* KBe2BTe4 (Pmn21): an ML model of a calculation of effective masses (r²SCAN on HSE06's structure, without spin-orbit coupling) average hole effective mass 0.46 m_0
* Be(0001) deposited on CaSnO3(001) (orthorhombic perovskite structure): ML-r²SCAN+rVV10 (remark: this method failed a lab check) W_sep 2.46 J/m^2
* bilayer of TiAsSe: ML-r²SCAN+rVV10 (remark: this method failed a lab check) work of separation W_sep 0.434 J/m^2
* Cu2CdF6 (P42/mnm): ML-r2SCAN high-frequency dielectric constant ε∞ (r2SCAN) 2.81
* Tl(0001) on NaTaO3(010) (orthorhombic perovskite structure): ML-r²SCAN+rVV10 with HSE06 band edges Schottky barrier height for electrons 0.43 eV
* Te33Ge32Ga24As11 glass: ML-r²SCAN with HSE06's shift (remark: a learned potential made the glass; this method failed a lab check) estimated Tauc optical gap 0.65 eV
* AgCaSbTe3 (P21/m): ML-r²SCAN+rVV10 bulk elastic modulus 36.9 GPa
* amorphous SiO2/HfO2 with a mixed-oxide dipole layer (75% Y, 25% B): ML-r2SCAN (remark: a learned potential made the glass; this method failed a lab check; the HfO2 is largely crystalline) ΔVth -0.312 V
* In3Sc9SiN12 (I4mm): ML-r2SCAN shear modulus of elasticity 117 GPa
* Zr2O(AsO4)2 (Cmce), at 300 K: ML-r2SCAN κL (isotopically pure) 3.4 W/(m·K)
* Zr2BN(0001) surface (P63/mmc): ML-r2SCAN work function Φ 4.57 eV
* RhMgDy (P-62m): ML-r2SCAN intrinsic resistivity at 300 K 36.9 micro-ohm cm
* In0.6875Ga0.3125P0.9375Sb0.0625/CdSe0.375S0.625, (110) orientation, at the in-plane lattice constant of CdS: ML-HSE06 + spin-orbit coupling (remark: this method failed a lab check) CBM of the second layer relative to the first layer -0.22 eV
* CaCuTe (P63/mmc): ML-r2SCAN shear modulus of elasticity 30.2 GPa
* Mo6ThSe8 (R-3): ML-r2SCAN clamped-ion dielectric permittivity ε(∞) 16.2
* La0.5Bi0.5Al0.25Sc0.75O3/K0.5Na0.5Ta0.25Nb0.75O3, (001) orientation, at the in-plane lattice constant of K0.5Na0.5Ta0.25Nb0.75O3: an ML model of a dielectric-dependent hybrid + spin-orbit coupling (remark: this method failed a lab check) CBM of the second layer relative to the first layer -1.37 eV